Estimates from a network trained on simulations for known or invented materials (not first-principles results).

Mg₁₀P₆O₂₄Se (P-3) by ML-r2SCAN (remark: without LO-TO splitting) -> top zone-centre optical mode 1167 cm^-1
Cs2NaTiF6 (C2/m) by ML-r²SCAN+U (remark: without LO-TO splitting) -> top zone-centre optical mode 519 cm^-1
Sr₆CaZrB₆O₁₈ (R-3) by ML-r2SCAN (remark: without LO-TO splitting) -> top zone-centre optical mode 1337 cm^-1
silver cadmium vanadium oxide (AgCdVO₄) (Cmcm) by ML-r2SCAN (remark: without LO-TO splitting) -> top zone-centre optical mode 866 cm^-1
BiMoS3 (P3) by ML-r²SCAN+rVV10 (remark: without LO-TO splitting) -> top zone-centre optical mode 403 cm^-1
rubidium zirconium oxide (Rb₂Zr₄O₉) (P6₃/m) by ML-r²SCAN0 (remark: without LO-TO splitting) -> top zone-centre optical mode 865 cm^-1
BaSnTi2O6 (P3m1) by ML-r²SCANh (remark: without LO-TO splitting) -> top zone-centre optical mode 799 cm^-1
InNiPt2 (F-43m) by ML-r2SCAN (remark: without LO-TO splitting) -> top zone-centre optical mode 197 cm^-1
cerium oxide (CeO₂) (Pnnm) by ML-r2SCAN (remark: without LO-TO splitting) -> top zone-centre optical mode 598 cm^-1
Ti₅Eu₄Si₄O₂₂ (C2/m) by ML-r2SCAN (remark: without LO-TO splitting) -> top zone-centre optical mode 1052 cm^-1
Tl2CuNiF6 (P4/mmm) by ML-r²SCAN+U (remark: without LO-TO splitting) -> top zone-centre optical mode 453 cm^-1
BScSe₃ (Pnma) by ML-r2SCAN (remark: without LO-TO splitting) -> top zone-centre optical mode 778 cm^-1
lithium niobium tungsten oxide (Li₇Nb₇WO₂₄) (R3) by ML-PBE0 (remark: without LO-TO splitting) -> top zone-centre optical mode 937 cm^-1
NaBi3Te5 (P-1) by ML-r²SCAN+rVV10 (remark: without LO-TO splitting) -> top zone-centre optical mode 158 cm^-1
strontium magnesium platinum oxide (Sr₃MgPtO₆) (R-3c) by ML-r2SCAN (remark: without LO-TO splitting) -> top zone-centre optical mode 631 cm^-1
SmMg6PSe9S2 (P-4) by ML-r²SCAN+rVV10 (remark: without LO-TO splitting) -> top zone-centre optical mode 420 cm^-1
Ba₄AsCl₅ (Immm) by ML-HSEsol (remark: without LO-TO splitting) -> top zone-centre optical mode 192 cm^-1
tantalum nickel ruthenium selenide (Ta₁₅Ni₂RuSe₂₄) (P6₃/mmc) by ML-r2SCAN (remark: without LO-TO splitting) -> top zone-centre optical mode 279 cm^-1
potassium niobium sulfide (K₃Nb₂S₁₁) (C2/c) by ML-r²SCAN+rVV10 (remark: without LO-TO splitting) -> top zone-centre optical mode 529 cm^-1
MgZnS2 (Pna21) by ML-r2SCAN (remark: without LO-TO splitting) -> top zone-centre optical mode 362 cm^-1
zinc molybdenum rhenium oxide (Zn₅Mo₄Re₂O₂₄) (P-1) by ML-r2SCAN (remark: without LO-TO splitting) -> top zone-centre optical mode 1038 cm^-1
Mg2TiCN4 (Pmn21) by ML-r2SCAN (remark: without LO-TO splitting) -> top zone-centre optical mode 1720 cm^-1
MnZnCuSnTeSe3 (Cm) by ML-r2SCAN (remark: without LO-TO splitting) -> top zone-centre optical mode 218 cm^-1
La₅MgIn₃ intermetallic (P6₃/mcm) by ML-r2SCAN (remark: without LO-TO splitting) -> top zone-centre optical mode 174 cm^-1
ZrGeTe₃O (Cmc2₁) by ML-r²SCAN+rVV10 (remark: without LO-TO splitting) -> top zone-centre optical mode 529 cm^-1
NiVO₅As (Pnma) by ML-r²SCAN+U (remark: without LO-TO splitting) -> top zone-centre optical mode 933 cm^-1
Na2S2O7 (C2/m) by ML-HSE06 (remark: without LO-TO splitting) -> top zone-centre optical mode 1338 cm^-1
CaPtNi₂Bi₂ intermetallic (F-43m) by ML-r2SCAN (remark: without LO-TO splitting) -> top zone-centre optical mode 199 cm^-1
hafnium molybdenum lead oxide (Hf₉Mo₃Pb₅O₃₂) (Cc) by ML-r2SCAN (remark: without LO-TO splitting) -> top zone-centre optical mode 891 cm^-1
Na₂BSe₃S (R32) by ML-r²SCAN+rVV10 (remark: without LO-TO splitting) -> top zone-centre optical mode 801 cm^-1
RhRuAlRb₂O₆ (P-1) by ML-r2SCAN (remark: without LO-TO splitting) -> top zone-centre optical mode 727 cm^-1
copper zinc lead oxide (CuZnPbO₄) (Imma) by ML-r2SCAN (remark: without LO-TO splitting) -> top zone-centre optical mode 591 cm^-1